Machine-learned estimates follow: all values approximate what the named method would give, and none is a calculation or measurement. Some random noise has been added.

If you need the interfacial work of separation for Nb(110)/fluorite-type BaF2(110) with 0.18 ML of F between film and substrate (remark: this method failed a lab check: a work of adhesion's change between two substrates), surrogate r2SCAN+rVV10 gives about 0.5 J/m2.
If surrogate r2SCAN is used for S substituting for Si at the Si(001) face beneath a layer of HfGe2 (remark: an idealized interface), the resulting solute segregation energy (energy with the dopant at its preferred interface site less that with it in the semiconductor) is -2.70 eV.
The surrogate r2SCAN+rVV10 number for the interfacial work of separation (both surfaces relaxed, impurity retained by the one that binds it more strongly) of the TiAl(101)/NiGe(111) (MnP structure) interface after the addition of 5.7e14 O atoms per square centimetre (remark: this method has passed no lab check, and failed one on pairs that react) is about 1.57 J/m².
[surrogate HSE06] The defect-pair binding energy for the V_Si defect and Zn on the Si sublattice in adjacent positions in the SiGe (F-43m) lattice (remark: all defects neutral) is 1.2 eV.
For reference, the surrogate r2SCAN separation energy per unit area (after relaxation, impurity kept on the side that minimizes the energy) for Ti(0001) bonded to LaScO3(010) (orthorhombic perovskite structure) with Mg at a dose of 1.2e15 cm^-2 in between (remark: not checked against measurements) is about 1.5 J/m².
For Zn occupying one Ti site adjacent to the Br_O substitutional defect in TiO2 (P42/mnm), the defect-pair binding energy (all species neutral, positive for attraction) at the surrogate HSE06 level of theory is 3.8 eV.
